BaAlGaTe2S2 (space group Cccm, no. 66) by ML-r2SCAN+rVV10 -> mean lattice thermal conductivity with one isotope of each element at 300 K by the Boltzmann equation in r2SCAN 1.83 W/(m K)
Ga2SbAs (space group I-42d, no. 122) by ML-r2SCAN -> mean lattice thermal conductivity with one isotope of each element at 300 K by the Boltzmann equation in r2SCAN 22.5 W/(m K)
Ca2NdAsO6 (space group R-3, no. 148) by ML-r2SCAN -> mean lattice thermal conductivity with one isotope of each element at 300 K by the Boltzmann equation in r2SCAN 2.38 W/(m K)
CaGeN2 (space group Pna21, no. 33), at 300 kelvin by ML-r2SCAN -> isotopically pure lattice thermal conductivity 10.2 W/(m K)
LaAl3(YO3)4 (space group R32), at 300 K by ML-r2SCAN -> isotopically pure lattice thermal conductivity 3.5 W/(m K)
WMoS8 (space group Pc, no. 7) by ML-r2SCAN+rVV10 -> mean lattice thermal conductivity with one isotope of each element at 300 K by the Boltzmann equation in r2SCAN 8.1 W/(m K)
Sr3BiAs (space group Pmmn, no. 59), at 300 kelvin by ML-r2SCAN+rVV10 -> isotopically pure lattice thermal conductivity 0.86 W/(m K)
Sn2Ge5Si (space group C2/m, no. 12) by ML-r2SCAN -> mean lattice thermal conductivity with one isotope of each element at 300 K by the Boltzmann equation in r2SCAN 20.6 W/(m K)
Sr3(SeO4)(RuO3)2 (space group P21, no. 4), at 300 kelvin by ML-r2SCAN -> isotopically pure lattice thermal conductivity 0.98 W/(m K)
NaLi3Ca2Ge2O8 (space group I212121, no. 24), at 300 kelvin by ML-r2SCAN -> isotopically pure lattice thermal conductivity 3.3 W/(m K)
Cs4MgI6 (space group R-3c, no. 167) by ML-r2SCAN -> mean lattice thermal conductivity with one isotope of each element at 300 K by the Boltzmann equation in r2SCAN 0.269 W/(m K)
Na3ScU2N6 (space group C2/m, no. 12), temperature: 300 by ML-r2SCAN -> mean lattice thermal conductivity with one isotope of each element at 300 K by the Boltzmann equation in r2SCAN 7.0 W/(m K)
FrCeSnS4 (space group P21), at 300 K by ML-r2SCAN+rVV10 -> isotopically pure lattice thermal conductivity 0.68 W/(m K)
NaSrCl3 (space group R-3, no. 148), at 300 kelvin by ML-r2SCAN -> isotopically pure lattice thermal conductivity 1.08 W/(m K)
Cs4SiTe4 (space group P-43n, no. 218), temperature: 300 by ML-r2SCAN+rVV10 -> mean lattice thermal conductivity with one isotope of each element at 300 K by the Boltzmann equation in r2SCAN 0.298 W/(m K)
BaMgBiH (space group P3m1, no. 156) by ML-r2SCAN -> mean lattice thermal conductivity with one isotope of each element at 300 K by the Boltzmann equation in r2SCAN 4.4 W/(m K)
cadmium pyrophosphate (space group P-1, no. 2), at 300 kelvin by ML-r2SCAN -> isotopically pure lattice thermal conductivity 1.65 W/(m K)
CaY2ZrO6 (space group R3), at 300 K by ML-r2SCAN -> isotopically pure lattice thermal conductivity 9.1 W/(m K)
silicon dicarbide (space group P43212, no. 96), at 300 kelvin by ML-r2SCAN -> isotopically pure lattice thermal conductivity 60 W/(m K)
Mg7Hf(BO3)6 (space group R-3, no. 148), at 300 kelvin by ML-r2SCAN+U -> isotopically pure lattice thermal conductivity 5.8 W/(m K)
K2BaCdAs2 (space group Cmcm), temperature: 300 by ML-r2SCAN+rVV10 -> mean lattice thermal conductivity with one isotope of each element at 300 K by the Boltzmann equation in r2SCAN 1.09 W/(m K)
Ba3CaS4 (space group Cmmm, no. 65), at 300 kelvin by ML-r2SCAN+rVV10 -> isotopically pure lattice thermal conductivity 3.8 W/(m K)
Cs2Li2TiSe4 (space group P42/mcm), at 300 K by ML-r2SCAN+rVV10 -> isotopically pure lattice thermal conductivity 1.18 W/(m K)
ZnSr2Si3O9 (space group P-1, no. 2), at 300 kelvin by ML-r2SCAN -> isotopically pure lattice thermal conductivity 2.34 W/(m K)
PbLa2Te4 (space group R3c, no. 161), temperature: 300 by ML-r2SCAN -> mean lattice thermal conductivity with one isotope of each element at 300 K by the Boltzmann equation in r2SCAN 0.67 W/(m K)
TaO4 (space group C2/c, no. 15), at 300 kelvin by ML-r2SCAN+rVV10 -> isotopically pure lattice thermal conductivity 6.6 W/(m K)
SnSi5 (space group P-1, no. 2), at 300 kelvin by ML-r2SCAN+rVV10 -> isotopically pure lattice thermal conductivity 27.6 W/(m K)
Ge4Se3S (space group P-1, no. 2), at 300 kelvin by ML-r2SCAN+rVV10 -> isotopically pure lattice thermal conductivity 4.1 W/(m K)
BiCdSiS4 (space group P-1, no. 2), temperature: 300 by ML-r2SCAN -> mean lattice thermal conductivity with one isotope of each element at 300 K by the Boltzmann equation in r2SCAN 1.11 W/(m K)
CaSiAs2 (space group I-42d, no. 122) by ML-r2SCAN -> mean lattice thermal conductivity with one isotope of each element at 300 K by the Boltzmann equation in r2SCAN 1.26 W/(m K)
CaGa2P2 (space group P21/c, no. 14), at 300 kelvin by ML-r2SCAN+rVV10 -> isotopically pure lattice thermal conductivity 4.9 W/(m K)
MgSi4C4O (space group R3m, no. 160), at 300 kelvin by ML-r2SCAN -> isotopically pure lattice thermal conductivity 118 W/(m K)